- Zr3Ta8C7 (P-3m1): ML-DFT-r2SCAN electrical resistivity at 300 K 19.0 μΩ-cm
- Ba2YTcO6 (F-43m): ML-DFT-r2SCAN electrical resistivity at 300 K 85 μΩ-cm
- Ir2CuB2 (C2): ML-DFT-r2SCAN electrical resistivity at 300 K 30.8 μΩ-cm
- Pd8CuSb2 (Immm): ML-DFT-r2SCAN electrical resistivity at 300 K 11.0 μΩ-cm